Calculated results with some random noise added

formula	case	functional	result
4H-SiC	F_C–V_C center	approximate HSE06	pairing energy (F_C^{+1} + V_C^{+2} -> (F_C-V_C)^{+3}, isolated defects minus complex) 0.23 eV
monoclinic HfO2	Ta_Hf–H_i center	approximate HSE06	pairing energy (Ta_Hf^{-1} + H_i^{-1} -> (Ta_Hf-H_i)^{-2}, isolated defects minus complex) -0.21 eV